Estimated by a model fitted to DFT

Compound, Space group, System, Theory, Result
corundum (Al₂O₃), -, Cl_O-I_O, surrogate DFT-HSE06, binding energy (positive = bound) for neutral pair from neutral constituents 2.19 eV
GaN, -, Fe_Ga-Lu_Ga, surrogate DFT-HSE06, binding energy (positive = bound) for neutral pair from neutral constituents 0.06 eV
monoclinic HfO₂, -, Li_Hf-V_Hf, ML-DFT-HSE06, binding energy (positive = bound) for (Li_Hf–V_Hf)⁴⁻ formed from Li_Hf³⁻ + V_Hf¹⁻ 0.49 eV
GaAs, -, P_As-Ta_Ga, ML-estimated DFT-HSE06, binding energy (positive = bound) for neutral pair from neutral constituents 0.19 eV
beta-Ga₂O₃, -, V_O-Cᵢ, ML-DFT-HSE06, binding energy (positive = bound) for (V_O–Cᵢ)³⁺ formed from V_O²⁺ + Cᵢ¹⁺ -0.2 eV
Si, -, Ag_Si-Be_Si, ML-estimated DFT-HSE06, binding energy (positive = bound) for (Ag_Si–Be_Si)⁰ formed from Ag_Si¹⁺ + Be_Si²⁻ + h⁺ 1.8 eV
cubic Sc₂O₃, #206, Be_Sc-F_O, ML-DFT-HSE06, binding energy (positive = bound) for E_F at the CBM 0.42 eV
wurtzite ZnO, P63mc, Hf on Zn's site next to Y on Zn's site, surrogate DFT-HSE06, binding energy (positive = bound) for (Hf_Zn–Y_Zn)²⁺ formed from Hf_Zn²⁺ + Y_Zn¹⁺ + e⁻ -0.54 eV